## copper manganese oxide Cu2MnO4 (space group P4122)
ML-DFT-r2SCAN results
lead of parallel spins over the best other order: -20 meV per magnetic atom

## LaO2ScSe (space group I4mm)
ML-DFT-r2SCAN results
highest polar longitudinal frequency: 641 cm-1